Estimates for ideal, clean interfaces

| Crystal | Method | Remark | Result |
|---|---|---|---|
| HoTl(110) deposited on HfSi(001) | ML-predicted r²SCAN+rVV10 | - | ideal work of separation (W_sep) 2.26 J m⁻² |
| Pnma SrGd2O4(001) on Pnma YF3(010) | ML-predicted r²SCAN+rVV10 | - | ideal work of separation (W_sep) 1.23 J m⁻² |
| LaPd₃(110) deposited on Re(0001) | ML-predicted r²SCAN+rVV10 | - | ideal work of separation (W_sep) 3.47 J m⁻² |
| P63/mmc TiSe(10-10) on I41/amd MoB(001) | ML-predicted r²SCAN+rVV10 | - | ideal work of separation (W_sep) 2.33 J m⁻² |
| Pnma La2TiO5(001) on Cmce BaSiN2(010) | ML-predicted r²SCAN+rVV10 | - | ideal work of separation (W_sep) 0.69 J m⁻² |
| HfB₂(0001) deposited on La₂BiO₂(103) | ML-predicted r²SCAN+rVV10 | - | ideal work of separation (W_sep) 2.48 J m⁻² |
| Co₂MnSi(111) deposited on K₂PdCl₄(100) | ML-predicted r²SCAN+rVV10 | this method failed a lab check: work of separation | ideal work of separation (W_sep) 0.96 J m⁻² |
| LaCd(100) deposited on HfSi(110) | ML-predicted r²SCAN+rVV10 | - | ideal work of separation (W_sep) 2.37 J m⁻² |
| NiSi₂(110) deposited on HfSiO₄(101) | ML-predicted r²SCAN+rVV10 | this method failed a lab check: work of separation | ideal work of separation (W_sep) 0.86 J m⁻² |
| YSi(010) deposited on HfSiO₄(100) | ML-predicted r²SCAN+rVV10 | this method failed a lab check: work of separation | ideal work of separation (W_sep) 1.02 J m⁻² |
| Fm-3m NbN(100) on Pm-3m ThRh3(100) | ML-predicted r²SCAN+rVV10 | - | ideal work of separation (W_sep) 3.72 J m⁻² |
| C2/m Ni3Sn4(100) on I41/a CaZnF4(001) | ML-predicted r²SCAN+rVV10 | this method failed a lab check: work of separation | ideal work of separation (W_sep) 0.73 J m⁻² |
| ZrTe₂(0001) deposited on Ti₃Se₄(101̄0) | ML-predicted r²SCAN+rVV10 | - | ideal work of separation (W_sep) 0.88 J m⁻² |
| PtS(101) deposited on BaWO₄(001) | ML-predicted r²SCAN+rVV10 | - | ideal work of separation (W_sep) 0.63 J m⁻² |
| film of Ta(110) on HfSiO₄(100) | ML-predicted r²SCAN+rVV10 | this method failed a lab check: a work of adhesion's change between two substrates | separation work 1.61 J m⁻² |
| PrB₆(111) deposited on Ag(111) | ML-predicted r²SCAN+rVV10 | - | ideal work of separation (W_sep) 1.59 J m⁻² |